Surrogate-model predictions (not simulated directly).

When W3CuIr2 [P4/mmm] is calculated with ML-DFT-r2SCAN, the imaginary part of the dielectric constant due to interband transitions at 0.5 eV is 47.
When the Zr-Ru-Zn compound Zr2RuZn [P4/mmm] is calculated with ML-DFT-r2SCAN, the imaginary part of the relative permittivity at 633 nm is 26.7.
We ran ML-DFT-r2SCAN on the Sc-Ti-Ga compound Sc6Ti5Ga [Cmmm] and found that its imaginary part of the relative permittivity at 633 nm is 17.4.
When hafnium nickel silicide (HfNi5Si) [P4/mmm] is calculated with ML-DFT-r2SCAN, the plasmonic quality factor −ε1/ε2 at 633 nm is 0.05.
We ran ML-r2SCAN+U on Co3Ru4(PO4)6 [P-1] and found that its maximum phonon gap is 170 cm-1.
When Zn–Si–In–O glass (25.8 at.% Zn, 11.2 at.% Si, 6 at.% In and 57.1 at.% O) is calculated with ML-r2SCAN with HSE06's shift (remark: a learned potential made the glass; this method failed a lab check), the refractive index at a wavelength of 633 nm is 1.844.
When AsFeRuZn [F-43m] is calculated with ML-DFT-r2SCAN, the absorptance averaged over the solar spectrum in the opaque limit is 43.1 %.
When MgVRh2 [P4/mmm] is calculated with ML-DFT-r2SCAN, the estimated band gap including spin-orbit coupling is 0.00 eV.